Neural-network predictions for materials that may not exist.

amorphous Sb22Si4Te61S13 was studied in ML-r2SCAN+rVV10 (remark: a learned potential made the glass), where its Young's modulus E equals 19.6 GPa.